Estimates, from a fitted model

For each compound: ML-estimated refractive index n; ML-estimated band gap [electron volts]; ML-estimated energy of formation [eV/atom]; ML-estimated volume per atom V₀ [Å³ per atom]
rhombohedral NiSr4O6 (R-3c) is 2.20, 1.50, -2.5, 14.19
TiGaKS4 is 2.32, 2.00, -1.3, 24.6
SrBa2WN4 is 2.40, 2.30, -1.1, 19.26
TeTa2I4Br10 is 2.50, 1.61, -0.69, 35.3
monoclinic ScCs3Ge2O7 (C2/c) is 1.75, 4.99, -2.4, 18.42
TiSr2Na4S2F8 is 1.65, 3.10, -3.1, 15.92
In3H9PtO11 is 1.88, 3.21, -1.3, 9.03
SN2 is 1.84, 4.19, 0.67, 16.83
MgTeO4 is 1.88, 3.92, -1.9, 10.98